ML estimates for known or invented materials (not calculations)

In<sub>0.1875</sub>Al<sub>0.0625</sub>Ga<sub>0.75</sub>As/Hg<sub>0.375</sub>Mg<sub>0.625</sub>Se heterojunction on a (110) AlP<sub>0.5</sub>Sb<sub>0.5</sub> substrate
functional: ML-HSE06 + spin-orbit coupling
remark: this method failed a lab check
electron barrier from In<sub>0.1875</sub>Al<sub>0.0625</sub>Ga<sub>0.75</sub>As into Hg<sub>0.375</sub>Mg<sub>0.625</sub>Se: -0.02 eV

ZnO/Al<sub>0.375</sub>Ga<sub>0.625</sub>N heterojunction on a (10−10) GaN substrate
functional: ML-HSE06 + spin-orbit coupling
remark: this method failed a lab check
electron barrier from ZnO into Al<sub>0.375</sub>Ga<sub>0.625</sub>N: 0.73 eV